Estimated by a model fitted to DFT

4H-silicon carbide, pair made of C-site P and Si-site S by ML-estimated HSE (remark: shallow levels aren't counted) -> trap level E$_t$ − E$_v$ (+2/+1) 1.28 eV